{"compound": "YMn2GaO2(BO3)2", "space_group": "Pc, no. 7", "method": "ML-r²SCAN+U", "B0 [GPa]": 140}
{"compound": "Ba8La4OsRh3O24", "space_group": "Fmm2, no. 42", "method": "ML-HSE06", "estimated band gap [eV]": 0.97}
{"compound": "Ag(111) deposited on CaZrO3(001)", "method": "ML-r²SCAN+rVV10 with HSE06 band edges", "n-type Schottky barrier [eV]": 2.10}
{"compound": "Cr5Ni2Te10As", "space_group": "Amm2, no. 38", "method": "ML-r2SCAN", "shear modulus of elasticity [GPa]": 26.6}
{"compound": "Bi2(CO3)3", "space_group": "R3m, no. 160", "method": "ML-r²SCAN+rVV10", "effective mass of electrons [m₀]": 1.19}
{"compound": "Sc3Ni2CuZn3", "space_group": "P-62m, no. 189", "method": "ML-r2SCAN", "shear modulus of elasticity [GPa]": 34.7}
{"compound": "TiAuF6", "space_group": "Ibam, no. 72", "method": "ML-r2SCAN", "effective mass of electrons [m₀]": 10.7}
{"compound": "(310) Fe2BiO surface", "space_group": "I41/amd, no. 141", "method": "ML-RPBE", "DFT (RPBE) adsorption energy for H* [eV]": -0.21}
{"compound": "YHfCu5SeS5", "space_group": "P-4m2, no. 115", "method": "ML-r2SCAN", "estimated band gap [eV]": 1.78}
{"compound": "ScCu5Zn4", "space_group": "P4/mmm, no. 123", "method": "ML-r2SCAN", "bare plasma frequency ωpl [eV]": 6.80}
{"compound": "RbAl2AgS2O2", "space_group": "C2/c, no. 15", "system": "calculated at 300 K", "method": "ML-r2SCAN", "isotopically pure κph [W/(m·K)]": 1.07}
{"compound": "interface between amorphous Ta0.6Tm0.4O2.1 and GaN", "method": "ML-r²SCAN with hybrid band edges", "remark": "a learned potential made the glass; this method failed a lab check; 4f levels left out", "ΔEc (Ta0.6Tm0.4O2.1 minus GaN) [eV]": 1.56}